Surrogate-model predictions

According to surrogate HSE, the complex formed by a substitutional hafnium impurity at the aluminum site and a substitutional lithium impurity at the aluminum site in sapphire (Al2O3) (remark: shallow levels aren't counted) has a (-/0) level relative to the valence band maximum of 1.08 eV.
At the surrogate HSE level, Hf on Zn's site next to interstitial C in wurtzite ZnO in P63mc (remark: shallow levels aren't counted) shows a (+/2+) level relative to the valence band maximum of 2.34 eV.
According to ML-HSE, Al on Ge's site next to Be on Ge's site in diamond-cubic Ge in Fd-3m has a binding energy (Fermi level at the valence band maximum, energy cost of separating the pair) of -0.23 eV.
At the ML-HSE level, the complex formed by a substitutional sulfur impurity at the arsenic site and a substitutional titanium impurity at the gallium site in GaAs shows a binding energy (S_As⁺ + Ti_Ga⁺ ⇌ (S_As-Ti_Ga)²⁺, energy cost of separating the pair) of -0.37 eV.
According to estimated HSE, Sc on Si's site next to interstitial Co in diamond cubic Si in Fd-3m has a binding energy (Sc_Si⁰ + Co_i⁺ ⇌ (Sc_Si-Co_i)⁺, energy cost of separating the pair) of 0.66 eV.
At the ML-estimated HSE level, niobium interstitial migration in bixbyite In2O3 in Ia-3, #206 (q=+4) shows a migration barrier of 1.63 eV.
At the ML-predicted HSE level, tin interstitial migration in ZnSe (q=0) shows a migration barrier of 0.71 eV.
At the ML-estimated HSE level, the complex formed by a substitutional barium impurity at the zirconium site and a substitutional silicon impurity at the zirconium site in baddeleyite (ZrO2) shows a binding energy (neutral defects, energy cost of separating the pair) of 1.8 eV.
According to ML-estimated r²SCAN, Pd migration by the interstitial mechanism in GeO2 in P42/mnm (rutile, charge +2) has a migration barrier of 0.95 eV.
According to ML-predicted HSE, B on Ga's site next to Y on In's site in InGaZnO4 in P2/m (an ordered alloy) has a binding energy (B_Ga⁺ + Y_In⁰ ⇌ (B_Ga-Y_In)⁺, energy cost of separating the pair) of 0.26 eV.
According to estimated HSE, the complex formed by a substitutional rhenium impurity at the scandium site and an oxygen vacancy defect in cubic Sc2O3 in Ia-3, #206 has a binding energy (Re_Sc²⁺ + Vac_O²⁺ ⇌ (Re_Sc-Vac_O)⁴⁺, energy cost of separating the pair) of -1.02 eV.
According to estimated HSE, the complex formed by a substitutional sodium impurity at the silicon site and an oxygen vacancy defect in alpha-quartz SiO2 in P3_221, #154 has a binding energy (Fermi level at the valence band maximum, energy cost of separating the pair) of 1.93 eV.
At the ML-predicted HSE level, the complex formed by a substitutional aluminum impurity at the zirconium site and a substitutional indium impurity at the hafnium site in ordered Hf0.5Zr0.5O2 in Pc, #7 (alloy with ordered site occupancy) shows a binding energy (neutral defects, energy cost of separating the pair) of 1.2 eV.
According to estimated HSE, the complex formed by a substitutional beryllium impurity at the gallium site and chromium at an interstitial site in beta-Ga2O3 (remark: shallow levels aren't counted) has a (+/2+) level's depth below the conduction band minimum of 2.23 eV.
At the ML-estimated HSE level, the complex formed by a substitutional bismuth impurity at the carbon site and a silicon vacancy defect in 4H-SiC (remark: shallow levels aren't counted) shows a (0/+) level relative to the valence band maximum of 0.96 eV.
According to ML-estimated HSE, N on O's site next to interstitial vanadium (V, which isn't a vacancy) in Si2N2O in Cmc21 (remark: shallow levels aren't counted) has a (0/+) level relative to the valence band maximum of 3.44 eV.